ML-r2SCAN+D3 predicts that a-Se₀.₅₄Te₀.₂₇As₀.₁₃Si₀.₀₆ (remark: a learned potential made the glass) has a formation energy of -0.03 eV/atom. ML-r2SCAN predicts that a-Si₀.₈₄Y₀.₁Sr₀.₀₆Ox (remark: a learned potential made the glass) has a formation energy of -3.02 eV/atom. ML-r2SCAN+D3 predicts that a-Ge₀.₆₃Se₀.₃₇ (remark: a learned potential made the glass) has a formation energy of -0.05 eV/atom. ML-r2SCAN gives a-La₀.₅₂Si₀.₂₉Sc₀.₁₉Ox (remark: a learned potential made the glass) a formation energy of -3.47 eV/atom. ML-r2SCAN predicts that amorphous Ta66Al27Ti7 oxide (remark: a learned potential made the glass) has a formation energy of -2.95 eV/atom. ML-r2SCAN gives a-Ba₀.₃₇Si₀.₃₄Ta₀.₂₉Ox (remark: a learned potential made the glass) a formation energy of -3.10 eV/atom. ML-r2SCAN+D3 gives a-Sb₀.₃₉Te₀.₃₉Ge₀.₂₂ (remark: a learned potential made the glass) a formation energy of 0.04 eV/atom. ML-r2SCAN+D3 gives a-Se₀.₄₁As₀.₄Ga₀.₁₉ (remark: a learned potential made the glass) a formation energy of -0.22 eV/atom.